# Approximate values from a learned model for possibly hypothetical materials (not simulated directly)

compound & symmetry & method & remark & result \\
\hline
junction between β-Al$_{1.25}$In$_{0.5}$Ga$_{0.25}$O$_3$ and β-Ga$_2$O$_3$, strained to β-Al$_{0.25}$In$_{0.5}$Ga$_{1.25}$O$_3$ (001) & - & an ML model of a dielectric-dependent hybrid with spin–orbit coupling & this method failed a lab check & hole barrier from the first layer into the second -0.22 eV \\
junction between Sn$_{0.09375}$Ge$_{0.90625}$ and Ge$_{0.59375}$Si$_{0.40625}$, strained to Si$_{0.5}$Ge$_{0.5}$ (001) & - & ML-HSE06 with spin–orbit coupling & this method failed a lab check & hole barrier from the first layer into the second 0.64 eV \\
amorphous Ga32Ge15Te43Se10 & - & ML-r2SCAN+rVV10 & a learned potential made the glass & Young's modulus 32.9 GPa \\
Sc5Al5Ga2 & C2/m & ML-r²SCAN & - & plasma frequency 2.96 eV \\
melt-quenched amorphous Al–Zr–Ba–Si–O (20.4 at.% Al, 8.9 at.% Zr, 5.4 at.% Ba, 3.9 at.% Si and 61.5 at.% O) & - & ML-r2SCAN with HSE06's shift & a learned potential made the glass; this method failed a lab check & estimated Tauc gap 5.64 eV \\
tetragonal RuCo$_9$Si$_2$ & I4$_1$/amd & ML-r²SCAN & - & plasma frequency 3.48 eV \\
melt-quenched amorphous Al–Bi–O–N (25.4 at.% Al, 22.6 at.% Bi, 12 at.% O and 40 at.% N) & - & ML-r2SCAN with HSE06's shift & a learned potential made the glass; this method failed a lab check & estimated Tauc gap 2.52 eV \\
melt-quenched amorphous Pb–Ge–Al–O (25.3 at.% Pb, 14.3 at.% Ge, 2.5 at.% Al and 57.8 at.% O) & - & ML-r2SCAN+rVV10 & a learned potential made the glass & formation energy -1.63 eV/atom \\